# Approximate values from a learned model for real and hypothetical materials

1. Ba₇SrCaGe₁₂O₁₅(CN₂)₆N₈ in P1: ML-PBE0 ΔH_f -1.2 eV atom⁻¹
2. Pb2SnTiO6 in R3m: ML-HSE06 ΔH_f -1.9 eV atom⁻¹
3. amorphous B37Al36Si27 oxynitride with 27% N: ML-r²SCAN (remark: a learned potential made the glass) static dielectric constant ε_0 6.1
4. pyrite-type CuS₂(100) on top of orthorhombic Bi₂GeO₅(110), lattice match 2: ML-r2SCAN+rVV10 (remark: this method failed a lab check) work of separation W_sep 0.4 J m⁻²
5. MoRh₂Cu in I-4m2, (1110) surface: ML-r²SCAN WF 4.6 eV
6. CdCu₂Sn in Pm: ML-HSE06 estimated band gap E_g 0.0 eV
7. monolayer WSi2N4 on CuZn(110): ML-r2SCAN+rVV10 with HSE06 band edges (remark: this method failed a lab check) electron Schottky barrier 1.5 eV
8. Cu2CdSnTe2Sc2 in C2, (100) surface: ML-r²SCAN γ_surf 0.7 J m⁻²
9. Ta dissolved in Ru at 500 K: ML-r²SCAN GB segregation free energy -0.3 eV
10. Bi₂Te₃O₁₂ in P-3m1: an ML model of a calculation of effective masses (r2SCAN on HSE06's structure, without spin-orbit coupling) ⟨m_h*⟩ 1.9 m_0
11. amorphous silicon lanthanum aluminum oxide (Si₀.₆₄La₀.₃₁Al₀.₀₅O₁.₈₂): ML-r²SCAN (remark: a learned potential made the glass) estimated band gap E_g including band-tail states 4.5 eV
12. NaSiB₄As₃O₁₃ in Ibca: ML-r2SCANh (remark: without LO-TO splitting) top zone-centre optical mode 1500 cm-1